Estimated by a model fitted to DFT

Formula, Symmetry, System, Theory, Remark, Result
HfSiO4, I41/amd, Br on O's site next to Si on Hf's site, ML-predicted HSE06 hybrid DFT, shallow levels aren't counted, (3+/2+) CTL above the VBM 0.21 eV
β-Ga2O3, -, Lu–Sb complex (Lu(Ga)–Sb(Ga)), ML-estimated HSE06 hybrid DFT, shallow levels aren't counted, (2+/0) CTL above the VBM 3.35 eV
CuAu-type InGaAs2, -, "Cl–Te complex (Cl(As)–Te(As)), chemically ordered alloy", ML-estimated HSE06 hybrid DFT, shallow levels aren't counted, (3+/+) CTL above the VBM 0.25 eV
c-BN, -, Be–F complex (Be(B)–F(i)), ML-estimated HSE06 hybrid DFT, shallow levels aren't counted, (-/2-) CTL above the VBM 2.47 eV
α-Al2O3, R-3c, vacancy–Mn complex (V(Al)–Mn(i)), ML-estimated HSE06 hybrid DFT, shallow levels aren't counted, (2+/+) CTL above the VBM 1.27 eV
bixbyite In2O3, Ia-3, Ca on In's site next to interstitial Mn, ML-HSE06 hybrid DFT, shallow levels aren't counted, (+/0) CTL above the VBM 2.43 eV
monoclinic HfZrO4, Pc, "Lu–N complex (Lu(Hf)–N(O)), chemically ordered alloy", ML-predicted HSE06 hybrid DFT, shallow levels aren't counted, (4+/3+) CTL above the VBM 1.23 eV
alpha-CaF2, -, Na–W complex (Na(Ca)–W(Ca)), ML-estimated HSE06 hybrid DFT, shallow levels aren't counted, (+/0) CTL above the VBM 5.72 eV
baddeleyite-type HfO2, -, C–Re complex (C(O)–Re(Hf)), estimated HSE06 hybrid DFT, shallow levels aren't counted, (3+/+) CTL above the VBM 2.3 eV
cubic BAs, F-43m, Ta on B's site next to Y on B's site, surrogate HSE06 hybrid DFT, shallow levels aren't counted, (+/0) CTL above the VBM 1.28 eV
β-Si3N4, P63/m, nitrogen divacancy (V(N)–V(N)), estimated HSE06 hybrid DFT, shallow levels aren't counted, acceptor ionization energy (0/-) 3.31 eV
monoclinic ZrO2, P21/c, Sb–H complex (Sb(Zr)–H(i)), ML-predicted HSE06 hybrid DFT, shallow levels aren't counted, (0/2-) CTL above the VBM 4.23 eV
Si2N2O, Cmc21, C on O's site next to Mg on Si's site, ML-estimated HSE06 hybrid DFT, shallow levels aren't counted, (2+/+) CTL above the VBM 1.27 eV
AlN, -, C–Mn complex (C(i)–Mn(i)), ML-estimated HSE06 hybrid DFT, shallow levels aren't counted, acceptor ionization energy (0/-) 3.7 eV
4H-SiC, P63mc, Mg–N complex (Mg(C)–N(C)), surrogate HSE06 hybrid DFT, shallow levels aren't counted, (3+/2+) CTL above the VBM 0.14 eV
Si, -, Au–Cl complex (Au(Si)–Cl(i)), surrogate HSE06 hybrid DFT, shallow levels aren't counted, (+/0) CTL above the VBM 0.28 eV
cubic scandia, -, C in an interstitial position neighboring a Na atom occupying a Sc lattice site, estimated HSE06 hybrid DFT, shallow levels aren't counted, (2+/0) CTL above the VBM 3.13 eV
zinc-blende GaAs, F-43m, As on Ga's site next to Sn on Ga's site, ML-HSE06 hybrid DFT, shallow levels aren't counted, (3+/2+) CTL above the VBM 0.16 eV
ZnO, -, Li–Ni complex (Li(i)–Ni(i)), ML-predicted HSE06 hybrid DFT, shallow levels aren't counted, (2+/+) CTL above the VBM 1.72 eV
alpha-quartz SiO2, P3221, Be–H complex (Be(i)–H(i)), ML-estimated HSE06 hybrid DFT, shallow levels aren't counted, (+/-) CTL above the VBM 6.79 eV
α-SnO, P4/nmm, K on Sn's site next to Re on Sn's site, ML-HSE06 hybrid DFT, shallow levels aren't counted, (+/0) CTL above the VBM 0.55 eV
GaN, -, F–Cu complex (F(N)–Cu(i)), ML-predicted HSE06 hybrid DFT, shallow levels aren't counted, (3+/+) CTL above the VBM 1.63 eV
anatase TiO2, I41/amd, Na–Ni complex (Na(Ti)–Ni(i)), ML-HSE06 hybrid DFT, shallow levels aren't counted, (-/2-) CTL above the VBM 2.74 eV
2H-WSe2, -, Ga–Cl complex (Ga(Se)–Cl(i)), estimated HSE06 hybrid DFT, shallow levels aren't counted, acceptor ionization energy (0/-) 0.95 eV